| Formula | Space group | Theory | ε<sub>s</sub> |
|---|---|---|---|
| orthorhombic thulium scandium aluminum oxide (TmScAl<sub>2</sub>O<sub>6</sub>) | No. 31 | ML-HSE06 | 18 |
| La3InS6 | P21212 | ML-r²SCAN | 20 |
| YCrO3 | Pnma | ML-r²SCAN+U and HSE06 | 16 |
| orthorhombic Ba<sub>4</sub>Nb<sub>2</sub>TeO<sub>12</sub> | No. 62 | ML-r²SCAN | 31 |
| orthorhombic barium yttrium aluminum oxide (BaYAlO<sub>4</sub>) | No. 29 | ML-HSE06 | 16 |
| triclinic strontium tantalum oxide (Sr<sub>4</sub>Ta<sub>2</sub>O<sub>9</sub>) | No. 2 | ML-r²SCAN | 22 |
| cubic yttrium copper iron oxide (YCu<sub>3</sub>Fe<sub>4</sub>O<sub>12</sub>) | No. 204 | ML-r²SCAN+U and PBEsol+U | 37 |
| orthorhombic sodium magnesium lead fluoride (Na<sub>3</sub>MgPbF<sub>7</sub>) | No. 18 | ML-r²SCAN | 10 |
| monoclinic ordered Ca<sub>4</sub>Si<sub>0.4</sub>Ge<sub>0.6</sub>As<sub>2.4</sub>P<sub>1.6</sub> | No. 7 | ML-r²SCAN | 18 |
| triclinic strontium tungsten nitride (SrWN<sub>3</sub>) | No. 1 | ML-r²SCAN | 18 |
| orthorhombic Si<sub>2</sub>Ag<sub>4</sub>Se<sub>3</sub>O<sub>3</sub> | No. 63 | ML-r²SCAN and r²SCAN+rVV10 | 10 |
| monoclinic nickel titanium oxide (Ni<sub>3</sub>TiO<sub>5</sub>) | No. 8 | ML-PBEsol+U | 19 |
| BaGe4Se9 | P-6c2 | ML-r²SCAN | 11 |
| Ca2(SiO3)F2 | P21/c | ML-r²SCAN | 8 |
| rhombohedral Sr<sub>2</sub>Cd(PO<sub>4</sub>)<sub>2</sub> | No. 166 | ML-r²SCAN | 17 |
| triclinic C<sub>14</sub>H<sub>12</sub>Br<sub>2</sub>O<sub>2</sub> | No. 2 | ML-r²SCAN | 4.1 |